At the ML-DFT-r2SCAN level, Y3Rh3Ir2Sn (space group Amm2) shows a Poisson coefficient of 0.361.
At the ML-DFT-r2SCAN level, Ti2Mo4ZnGeC4 (space group R3m) shows a Poisson coefficient of 0.282.
At the ML-DFT-r2SCAN level, La2PdGa3 (space group No. 69) shows a Poisson coefficient of 0.335.
At the ML-DFT-r2SCAN level, TaNbMg4 (space group No. 12) shows a Poisson coefficient of 0.247.
According to ML-DFT-r2SCAN, La2Co5O4 (space group No. 99) has a Poisson coefficient of 0.337.
According to ML-DFT-r2SCAN, Sr3In11 (space group No. 71) has a Poisson coefficient of 0.353.
At the ML-DFT-r2SCAN level, Zr3Ta3Sn10Ge11C3 (space group P-42m) shows a Poisson coefficient of 0.219.
According to ML-DFT-r2SCAN, NaHf6In3Cu3Pd3 (space group No. 47) has a Poisson coefficient of 0.304.
At the ML-DFT-r2SCAN level, Zn2NiN2 (space group No. 12) shows a Poisson coefficient of 0.337.
At the ML-DFT-r2SCAN level, CaScMg6 (space group Aea2) shows a Poisson coefficient of 0.315.
According to ML-DFT-r2SCAN, MgBeSe2 (space group No. 115) has a Poisson coefficient of 0.300.
According to ML-DFT-r2SCAN, Sc8GaSe4Te3 (space group No. 166) has a Poisson coefficient of 0.246.
According to ML-DFT-r2SCAN, Er5N2Zn (space group I4/mcm) has a Poisson coefficient of 0.247.
According to ML-DFT-r2SCAN, Ta3Mn7WAl (space group P3m1) has a Poisson coefficient of 0.185.
At the ML-DFT-r2SCAN level, Ba3ErGa3FeC11 (space group Pnma) shows a Poisson coefficient of 0.282.
At the ML-r2SCAN+rVV10 level, ZrTiTe4 (space group No. 10) shows a Poisson coefficient of 0.223.